* Sr3GeTe2S2 (space group P1, no. 1), Sr vacancy migration, ion charge: 2, path: the easiest: ML-r2SCAN+rVV10 on a learned potential's paths activation barrier for hopping 0.99 eV
* zinc-blende CaTe, diffusion of interstitial Ca, ion charge: 2, path: the easiest: ML-HSE06 on a learned potential's paths activation barrier for hopping 0.58 eV
* NbYSr2O6 (space group C2/m, no. 12), diffusion of interstitial O, ion charge: -2, path: the easiest: ML-r2SCAN on a learned potential's paths activation barrier for hopping 0.85 eV
* ZnSiN2 (space group Pna21, no. 33), Zn vacancy migration, ion charge: 2, path: the easiest: ML-r2SCAN on a learned potential's paths activation barrier for hopping 0.83 eV
* FeCoGe2O6 (space group C2/c, no. 15), diffusion of interstitial Ge, ion charge: 1, path: the easiest: ML-r2SCAN+U on a learned potential's paths activation barrier for hopping 0.93 eV
* Al2Ti2C3 (space group C2/m, no. 12), diffusion of interstitial C, path: the easiest: ML-r2SCAN on a learned potential's paths activation barrier for hopping 1.40 eV
* Cu2GaAlTe4 (space group Pmn21), Ga migration by the interstitial mechanism, charge: 1, path: the easiest: ML-HSE06 on a learned potential's paths activation barrier for hopping 0.54 eV
* IrRaK2O4 (space group I-4m2, no. 119), diffusion of interstitial Ra, ion charge: 2, path: the easiest: ML-HSE06 on a learned potential's paths activation barrier for hopping 0.42 eV
* Mn3Si (space group P63/mmc, no. 194), Mn vacancy migration, path: the easiest: ML-r2SCAN on a learned potential's paths activation barrier for hopping 0.85 eV
* ScGaSb2 (space group P-4m2, no. 115), Sc vacancy migration, ion charge: 3, path: the easiest: ML-HSE06 on a learned potential's paths activation barrier for hopping 1.06 eV
* AuSbSO2F6 (space group P21/c, no. 14), Au vacancy migration, ion charge: 2, path: the easiest: ML-r2SCAN on a learned potential's paths activation barrier for hopping 1.10 eV
* MoInSbO6 (space group P-1, no. 2), Mo vacancy migration, ion charge: 2, path: the easiest: ML-HSE06 on a learned potential's paths activation barrier for hopping 2.70 eV
* Zr (space group R-3m, no. 166), Zr vacancy migration, path: the easiest: ML-r2SCAN on a learned potential's paths activation barrier for hopping 0.49 eV
* UK2O4 (space group I4/mmm, no. 139), diffusion of interstitial K, ion charge: 1, path: the easiest: ML-HSE06 on a learned potential's paths activation barrier for hopping 0.30 eV
* Cr6AuRh (space group C2/m, no. 12), Cr vacancy migration, path: the easiest: ML-r2SCAN+rVV10 on a learned potential's paths activation barrier for hopping 1.16 eV
* Sr2ZrTiO6 (space group I4mm), Sr migration by the vacancy mechanism, charge: 2, path: the easiest: ML-HSE06 on a learned potential's paths activation barrier for hopping 3.28 eV